These calculated values have been blurred a little, so none is exact

alpha-Al2O3 (space group R-3c), C on Al's site next to a vacancy of Al / approximate HSE06 hybrid DFT (remark: C_Al–v_Al(-3) may not be converged; v_Al can rearrange into a lower defect) / complex binding energy (C_{Al}^{0} + V_{Al}^{3-} ⇌ (C_{Al}–V_{Al})^{3-}, energy cost of separating the pair) 0.3 eV
monoclinic hafnium dioxide (space group P21/c), Si_{Hf}-V_{Hf} / approximate HSE06 hybrid DFT (remark: the host may rearrange around Si_Hf–v_Hf(0); Si_Hf–v_Hf can rearrange into a lower defect; the host may rearrange around v_Hf(0)) / complex binding energy (neutral pair from neutral constituents, energy cost of separating the pair) 0.06 eV
c-elemental silicon, Zn_{Si}-Ni_{i} / approximate HSE06 hybrid DFT / complex binding energy (neutral pair from neutral constituents, energy cost of separating the pair) 1.11 eV
wurtzite GaN (space group P63mc), Ge on Ga's site next to Mn on Ga's site / approximate HSE06 hybrid DFT / transition level ε(2+/+) measured from the VBM 0.38 eV
low quartz (silicon(IV) oxide), C_{O}-H_{i} / approximate HSE06 hybrid DFT / complex binding energy (C_{O}^{-} + H_{i}^{+} ⇌ (C_{O}–H_{i})^{0}, energy cost of separating the pair) 4.49 eV
4H-carborundum, B_{C}-Mg_{Si} / approximate HSE06 hybrid DFT (remark: B_C–Mg_Si can rearrange into a lower defect) / complex binding energy (B_{C}^{-} + Mg_{Si}^{0} ⇌ (B_{C}–Mg_{Si})^{-}, energy cost of separating the pair) 1.16 eV
hexagonal aluminium nitride (AlN) (space group P63mc), migration of the ruthenium interstitial, wurtzite, doubly positive / approximate HSE06 hybrid DFT / migration energy barrier E_m parallel to the (0 0 1) plane 3.89 eV
BN (space group F-43m), B vacancy / approximate HSE06 hybrid DFT / transition level ε(+/0) measured from the VBM 0.34 eV
monoclinic zirconium oxide (space group P21/c), Ca_{Zr}-N_{O} / approximate HSE06 hybrid DFT (remark: Ca_Zr–N_O(-1) has rearranged away from the named sites; the host may rearrange around Ca_Zr–N_O(-1)) / transition level ε(−/3−) measured from the VBM 2.26 eV
cubic carbon (C) (space group Fd-3m), migration of the hydrogen interstitial, diamond-cubic, singly positive / approximate r2SCAN meta-GGA / barrier to long-range migration in three dimensions 0.01 eV
monoclinic indium gallium zinc oxide (InGaZnO4) (space group P2/m), Al_{Zn}-O_{i}, ordered alloy phase / approximate HSE06 hybrid DFT / transition level ε(+/−) measured from the VBM 1.87 eV
monoclinic gallia (Ga2O3) (space group C2/m), migration of the cobalt interstitial, β-phase, singly positive, unpaired electrons: 2 / approximate HSE06 hybrid DFT / migration barrier E_m in the [0 1 0] direction 0.22 eV
zircon-type ZrSiO4, P_{Si}-V_{O} / approximate HSE06 hybrid DFT / complex binding energy (neutral pair from neutral constituents, energy cost of separating the pair) 1.63 eV